La₁₁.₅Al₁₁.₁Ta₁₀.₄Sc₂.₉O₆₄.₂ glass
functional: ML-r2SCAN
remark: a learned potential made the glass
low-frequency dielectric constant: 17.9

single-layer ZrS₂/VS₂
functional: ML-r2SCAN+rVV10 with HSE06 band edges
remark: this method failed a lab check
n-type barrier height: 0.59 eV

VB on ZnS(110)
functional: ML-r2SCAN
γ_int: 2.06 J/m2

Cl₁₅CsLa₅Na (Pmmn, no. 59)
functional: ML-r2SCAN+rVV10
modulus of rigidity: 14.9 GPa

NiB(010)/AlSb(110) interface
functional: ML-r2SCAN+rVV10 with HSE06 band edges
remark: this method failed a lab check
n-type barrier height: 0.99 eV

N₁₄Sc₃Ta₇Tm₃ (0001) (R-3, no. 148)
functional: ML-r2SCAN
vacuum work function: 4.22 eV

Mg₂N₃Nb (C2/c, no. 15), aluminum atom occupying a magnesium lattice site
functional: ML-r2SCAN with HSE06 band edges
remark: further charges may be stable
(-/0) charge transition level above the VBM: 2.45 eV

FeN₂Ti₄ (Cmcm, no. 63), neutral nitrogen vacancy, N-rich growth conditions
functional: ML-r2SCAN
formation enthalpy: 4.40 eV

monolayer Bi2Te3 on Ta2Se
functional: ML-r2SCAN+rVV10
unrelaxed work of separation W_sep: 0.30 J/m2

amorphous Si88Ga9B3 oxide
functional: ML-r2SCAN with HSE06's shift
remark: a learned potential made the glass; this method failed a lab check
estimated Tauc optical gap: 6.48 eV

Co₄Ra₄Te₁₁ (Pnnm, no. 58)
functional: ML-r2SCAN+rVV10
formation energy: -0.85 eV/atom

cobalt-tellurium-sulfur glass (34 at.% Co, 51 at.% Te and 15 at.% S)
functional: ML-r2SCAN+rVV10
remark: a learned potential made the glass
formation energy E_f: -0.10 eV/atom

In₀.₆₂₅Al₀.₀₆₂₅Ga₀.₃₁₂₅As₀.₈₁₂₅Sb₀.₁₈₇₅/InGaAs (In content 12.5%) heterostructure, (110) orientation, at the in-plane lattice constant of InP
functional: ML-HSE06 + SOC
remark: this method failed a lab check
conduction band lineup (In₀.₁₂₅Ga₀.₈₇₅As measured from In₀.₆₂₅Al₀.₀₆₂₅Ga₀.₃₁₂₅As₀.₈₁₂₅Sb₀.₁₈₇₅): -0.12 eV

Br₆GdNa₃ (101) (P2₁/c, no. 14)
functional: ML-r2SCAN
E_vac − E_VBM: 7.00 eV

Cd(0001)/β-NaFeO2-type LiGaO₂(100) stack
functional: ML-r2SCAN+rVV10
remark: this method failed a lab check
ideal work of separation: 1.18 J/m2

Na₆Nb₁₂O₃₉PdSc₃ (Pm, no. 6)
functional: ML-r2SCANh
electronic contribution to the dielectric constant: 4.75